Task: estimate the ML-r2SCAN+U result for PbFeF$_5$ [C2/c] (at T = 300 K).
Answer: monoisotopic lattice thermal conductivity 1.1 W/m-K

Task: estimate the ML-r2SCAN+rVV10 result for Mg$_4$SSe$_3$ [P$\bar{4}$3m] (temperature: 300).
Answer: r2SCAN-BTE orientationally averaged lattice thermal conductivity at 300 K in the isotopically pure limit 19 W/m-K